melt-quenched amorphous Si/Ta-doped HfO2 (10 cation % Si and 7 cation % Ta); ML-r2SCAN+rVV10 (remark: a learned potential made the glass); mass per unit volume 8.68 g/cm^3